Calculated results with some random noise added

Q: What does approximate r2SCAN give for Zr_Ga + V_Ga complex in the -2 charge state in GaSb (space group F-43m) (zinc-blende)?
A: The hopping barrier for long-range diffusion (at least along [1 2 -1]) is 1.78 eV.

Task: estimate the approximate r2SCAN result for K on interstitial sites in charge state +1 in germanium.
Answer: kinetic barrier to long-range diffusion (in all three dimensions) 1.15 eV